A fitted model's guesses for possibly hypothetical materials (not calculations)

La3AgSnTe7 (P6_3), silver–tin anti-site defect pair, charge: 0 by ML-r²SCAN → energy to exchange two nearby atoms 1.82 eV
CaMo6Te8 (R-3), tellurium–calcium anti-site defect pair, charge: 0 by ML-r²SCAN+rVV10 → energy to exchange two nearby atoms 3.06 eV
Cr3Sb5O16 (Cc), chromium–antimony anti-site defect pair, charge: 0 by ML-r²SCAN → energy to exchange two nearby atoms 0.85 eV
LaAlBi2 (P6/mmm), bismuth–aluminum anti-site defect pair, charge: 0 by ML-r²SCAN+rVV10 → energy to exchange two nearby atoms 1.59 eV
Co8RuTe8 (Fm-3m), cobalt–ruthenium anti-site defect pair, charge: 0 by ML-r²SCAN → energy to exchange two nearby atoms 0.46 eV
Sn3S (I-42m), S and Sn on each other's sites, charge: 0 by ML-r²SCAN → energy to exchange two nearby atoms 1.37 eV
CsLiGa2Te2S2 (P2_1/c), cesium–lithium anti-site defect pair, charge: 0 by ML-r²SCAN → energy to exchange two nearby atoms 1.76 eV
Cr3Ge8Mo (P-6m2), germanium–molybdenum anti-site defect pair, charge: 0 by ML-r²SCAN → energy to exchange two nearby atoms 2.73 eV
CaSi2O5 (Pbam), Ca and Si on each other's sites, charge: 0 by ML-r²SCAN → energy to exchange two nearby atoms 5.89 eV
Ir5B2 (Fmmm), boron–iridium anti-site defect pair, charge: 0 by ML-r²SCAN → energy to exchange two nearby atoms 3.56 eV
KSbP2S6 (P21), K and S on each other's sites, charge: 0 by ML-r²SCAN → energy to exchange two nearby atoms 2.55 eV
Ni2RuSi (F-43m), nickel–ruthenium anti-site defect pair, charge: 0 by ML-r²SCAN → energy to exchange two nearby atoms -0.32 eV
C20H18N2O8 (P-1), carbon–oxygen anti-site defect pair, charge: 0 by ML-r²SCAN+rVV10 → energy to exchange two nearby atoms 2.63 eV
CuAg5 (P4/mmm), Ag and Cu on each other's sites, charge: 0 by ML-r²SCAN → energy to exchange two nearby atoms 0.00 eV
Hf3Ti7Bi2O24 (Cmme), Hf and Ti on each other's sites, charge: 0 by ML-r²SCAN → energy to exchange two nearby atoms -0.31 eV
OsMo7Se16 (Cm), Mo and Os on each other's sites, charge: 0 by ML-r²SCAN+rVV10 → energy to exchange two nearby atoms 0.10 eV